# A fitted model's guesses (not calculations)

Formula & Symmetry & Case & Method & Result \\
\hline
La2Ti2O7 & C2/m & (010) surface, from the bulk band edges & ML-r2SCAN & ionization potential 5.38 eV \\
Ca3Mg2Fe3 & P2/m & - & ML-r2SCAN & incompressibility 35.4 GPa \\